double perovskite LiLa2SbO6(010) surface was studied in ML-r2SCAN meta-GGA, where its surface energy σ equals 1.1 J m⁻². Within ML-r2SCAN meta-GGA, YPu2Si14Au21 in P4/nmm is found to have a direction-averaged coefficient of linear thermal expansion (CLTE) at 300 K of 13 ppm/°C. Within ML-r2SCAN meta-GGA, Zr3Ni3Ga8 in C2/m is found to have an E_f of -0.5 eV per atom. Within an ML model of a dielectric-dependent hybrid with spin–orbit coupling, Ba0.5Sr0.5TiO3/SrZrO3 on KNbO3(001) (remark: this method failed a lab check) is found to have a conduction band offset (SrZrO3 relative to Ba0.5Sr0.5TiO3) of 1.8 eV. Within ML-r2SCAN+rVV10, V(110) on MoSi2(101) (molybdenum disilicide structure) (remark: this method failed a lab check) is found to have an interface separation energy of 4.8 J m⁻². Within ML-r2SCAN+rVV10, amorphous Se75Ta23Co2 oxide (remark: a learned potential made the glass) is found to have a formation energy of -1.6 eV per atom. Within ML-HSE06 hybrid DFT, NaAsTe2 in I41md is found to have a static dielectric constant of 48. The (221) surface of Cr2MnB2 in P4/mbm was studied in ML-r2SCAN+rVV10, where its surface energy σ equals 3.6 J m⁻². Within ML-r2SCAN+rVV10 with HSE06 band edges, V_Te in copper magnesium scandium telluride (CuMg2ScTe4) in I-42m (optimal growth conditions for forming the defect) (remark: further charges may be stable) is found to have a formation energy for EF in the middle of the band gap of 3.5 eV. Within ML-r2SCAN+rVV10 with HSE06 band edges, Pd(001) on LaInO3(001) (orthorhombic perovskite structure) is found to have an n-type Schottky barrier of 2.1 eV. amorphous In59Zn32Zr9 oxide was studied in ML-r2SCAN+rVV10 (remark: a learned potential made the glass), where its formation energy equals -1.9 eV per atom. Within ML-r2SCAN meta-GGA, a dilute Pd impurity in β-W is found to have a ΔH_sol (elemental solute reference) of 0.7 eV. Within ML-r2SCAN meta-GGA, the crystalline Be3WN4–amorphous Al2O3 interface (remark: a learned potential made the glass; this method failed a lab check) is found to have an effective metal work function of 4.1 eV. Within ML-r2SCAN meta-GGA, rubidium manganese technetium oxide (RbMnTc2O8) in P-3 (remark: without LO-TO splitting) is found to have a highest-frequency Γ mode without LO–TO splitting of 893 cm-1. Within ML-r2SCAN meta-GGA, intermetallic W5V4(110) surface in I4/mmm is found to have a vacuum work function of 4.8 eV. titanium carbide (TiC) in P63/mmc was studied in ML-r2SCAN meta-GGA, where its estimated VBM–CBM gap equals 0.0 eV. Within ML-r2SCAN meta-GGA, the (20-21) surface of Y4TlInSe2 in P-6m2 is found to have a vacuum work function of 3.3 eV. Within ML-r2SCAN meta-GGA, the (01-12) facet of sodium aluminum selenide (NaAlSe2) in R-3m (from the bulk band edges) is found to have an ionisation energy of 6.0 eV. intermetallic RhZr(01-12) surface in R-3m was studied in ML-r2SCAN meta-GGA, where its vacuum work function equals 3.7 eV. The In_Pd + Pd_In antisite pair in intermetallic BaPd2In2 in P4/nmm (charge: 0) was studied in ML-r2SCAN meta-GGA, where its antisite pair formation energy (nearby sites) equals 0.9 eV. Within ML-r2SCAN+rVV10, Cd2Ag15As3Se12S2 in P1 is found to have an E_f of -0.1 eV per atom. monolayer GaTe on AuAl2(111) was studied in ML-r2SCAN+rVV10, where its unrelaxed work of separation W_sep equals 0.4 J m⁻². Within ML-r2SCAN meta-GGA, neutral V_Nb in intermetallic Rh2HfNb in I4/mmm (Nb-rich regime) is found to have an E_f of 1.4 eV. Within ML-r2SCAN meta-GGA, intermetallic Cs2BaAu4(121) surface in Immm is found to have a surface energy σ of 0.3 J m⁻².